Estimated by a model fitted to DFT

| formula | functional | remark | work of separation W$_{sep}$ [J/m2] |
|---|---|---|---|
| Pm$\bar{3}$m ScRh$_{3}$(100)/C2/m Sc$_{2}$Si$_{2}$O$_{7}$(110) stack | ML-estimated r2SCAN+rVV10 | this method failed a lab check: work of separation | 1.46 |
| Cmcm Fe$_{3}$Al$_{2}$Si$_{4}$(021)/Fm$\bar{3}$m Co$_{2}$MnSi(111) stack | ML-estimated r2SCAN+rVV10 | - | 4.42 |